# A fitted model's guesses (not first-principles results)

When V2Mg3Cu3 (Pmmm) is calculated with ML-r2SCAN meta-GGA, the Poisson ratio is 0.277.
We ran ML-r2SCAN meta-GGA on LaNiV (Cmcm, #63) and found that its Poisson ratio is 0.347.
When La<sub>3</sub>GeSb (Cmcm, #63) is calculated with ML-r²SCAN+rVV10, the Poisson ratio is 0.278.
When NiZr<sub>3</sub> (Pm-3n, #223) is calculated with ML-r2SCAN meta-GGA, the Poisson ratio is 0.402.
When Ir<sub>2</sub>Fe<sub>2</sub>O<sub>7</sub> (Fd-3m, #227) is calculated with ML-r2SCAN meta-GGA, the Poisson ratio is 0.312.
When Rh<sub>4</sub>NiY<sub>2</sub>As<sub>3</sub> (P-4m2, #115) is calculated with ML-r2SCAN meta-GGA, the Poisson ratio is 0.365.
When In<sub>3</sub>Rb (I-4m2, #119) is calculated with ML-r2SCAN meta-GGA, the Poisson ratio is 0.262.
When CdC<sub>12</sub>N<sub>2</sub>H<sub>10</sub>Cl<sub>2</sub> (P-1, #2) is calculated with ML-r²SCAN+rVV10, the Poisson ratio is 0.316.
We ran ML-r2SCAN meta-GGA on SmPdGa3 (Imma) and found that its Poisson ratio is 0.286.
We ran ML-r2SCAN meta-GGA on Pt<sub>12</sub>Ag<sub>16</sub>Al<sub>9</sub>Y<sub>12</sub> (Immm, #71) and found that its Poisson ratio is 0.347.
We ran ML-r2SCAN meta-GGA on PtPd<sub>4</sub>Zr (C2/m, #12) and found that its Poisson ratio is 0.341.
When PtRu<sub>3</sub>Fe<sub>4</sub>Hf (P2<sub>1</sub>, #4) is calculated with ML-r2SCAN meta-GGA, the Poisson ratio is 0.323.
When Sc<sub>3</sub>BSi<sub>2</sub>Al<sub>3</sub> (I-43m, #217) is calculated with ML-r2SCAN meta-GGA, the Poisson ratio is 0.218.
When Ni<sub>5</sub>Mg<sub>7</sub>La (Imm2, #44) is calculated with ML-r2SCAN meta-GGA, the Poisson ratio is 0.302.
When Al<sub>2</sub>PtMg<sub>6</sub> (P-62m, #189) is calculated with ML-r2SCAN meta-GGA, the Poisson ratio is 0.280.
We ran ML-r2SCAN meta-GGA on Rh<sub>4</sub>Ir<sub>13</sub>CuIn (P-3, #147) and found that its Poisson ratio is 0.278.